Estimates, from a fitted model

Columns: ML-estimated room-temperature thermal conductivity [W/(m K)]; ML-estimated compression modulus [GPa]; ML-estimated H_V [gigapascals]
Sr₃Eu₂Fe₄Hg₆P₁₀ | 1.30 56 3.35
In4MgSe7 | 1.71 37.6 1.99
ZnGeSb₂ | 7.4 57 4.04
ZnRh₂Se₄ | 3.88 95 3.96
Mn3CoO7 | 4.35 128 10.0
TiCl₃.₈I₀.₂ | 0.95 7.9 0.95
Na₂Ni₁₂P₇ | 10.6 151 7.1
BaSrCs2S2F2 | 0.88 32.8 1.46
YAgS2 | 1.17 61 1.78
K7TaP4 [Pmn21] | 1.06 19.6 1.45
VCdS3 | 1.08 54 2.85
Ca1.008Mg0.984Fe0.005Mn0.003C1.4Ge0.6O6 | 4.02 108 4.41
Ge₀.₀₂Pb₀.₉₈Se | 1.57 52 0.51
TiRuTe | 9.9 135 5.6
As₂BrF₁₅ | 1.12 10.9 1.42
Co₃Tl₂S₂ | 1.40 62 2.43
In₃Te₂.₈₁Se₀.₁₉ | 0.76 31.4 1.25
W₂O₅ | 23.5 205 10.7
EuCuP₀.₂₇Sb₀.₇₃ | 2.55 55 3.72
CaNi(CO₃)₂ | 4.92 104 4.25
BeSe₃Ti | 1.81 40.6 2.46
LiY0.84Sm0.16F4 | 4.40 79 2.74
Al₂InAsP₂ | 10.5 77 5.8
LaSc₃Se₆ | 1.33 69 2.79